About these data: all values are estimated by a machine-learned model of the named method and are neither calculated nor measured. Some random noise has been added.

The surrogate r2SCAN energy of segregation (dopant at the optimal interface site minus dopant in the semiconductor) for the Au interstitial sitting between the TaSi2 (CrSi2 type) film and the Ge(110) surface (remark: an idealized interface) is -2.4 eV.
Note on Al at a site normally held by Ge at the plane of contact between GdSi2 (ThSi2 type) and Ge(001) (remark: an idealized interface): interfacial dopant segregation energy with surrogate r2SCAN is about -0.8 eV.
Density functional theory with surrogate HSE06 puts the full dissociation energy (cost of separating the cluster into a vacancy and individual dopants, all neutral) for the vacancy-centred InTe2V cluster in Si (Fd-3m) at 7.21 eV.
The surrogate r2SCAN interfacial work of separation for the Pt(001)/SrF2(111) (fluorite structure) interface after the addition of 0.20 ML of O (remark: not checked against measurements) is 0.1 J/m2.
Within surrogate HSE06, the defect-pair binding energy (all species neutral, positive for attraction) for the 1NN complex of the Zn interstitial with Ru at a site normally held by Si in SiGe, ordered as zinc blende (the real alloy is random) comes to 2.1 eV.
Q: What is the surrogate r2SCAN segregation energy (final minus initial energy as the dopant leaves the semiconductor interior for the best interface site) for substitutional As at the interface between amorphous Tb2O3 and Si(001) (remark: an idealized interface; a learned potential made the glass)? A: -0.2 eV.
At the surrogate r2SCAN level, the interface segregation energy (lowest-energy interface site minus semiconductor bulk site) for one N atom in place of a host Si atom at the buried interface of amorphous Y0.8Al0.2O1.5-covered Si(001) (remark: an idealized interface; a learned potential made the glass) is about -2.2 eV.
Note that the surrogate r2SCAN solute segregation energy (energy with the dopant at its preferred interface site less that with it in the semiconductor) for an interface between PtSi (MnP type) and SiGe(110) containing a single Hf interstitial (remark: an idealized interface) is -2.9 eV.
Turning to a pair of adjacent defects in zinc-blende CdTe comprising interstitial Pt and interstitial Mn, the surrogate HSE06 complex binding energy (sum of the two neutral formation energies minus that of the neutral pair) amounts to 1.5 eV.
For reference, the surrogate r2SCAN minimum segregation energy (interface minus semiconductor interior, at the most favourable site) for an interface between Pt3In and Si(110) containing the C_i defect (remark: an idealized interface) is -1.7 eV.
Within the surrogate HSE06 approximation, the pairwise binding energy for the nearest-neighbour pair of Nb at a site normally held by Ge and one Mo atom in place of a host Ge atom in Ge (remark: all defects neutral) takes the value 2.0 eV.
Density functional theory with surrogate r2SCAN+rVV10 puts the work of separation after relaxation for the Al(001)/TiSi2(001) (C49 structure) junction incorporating an amount of O equivalent to 1/2 ML (remark: this method has passed no lab check, and failed one on pairs that react) at 1.27 J/m².
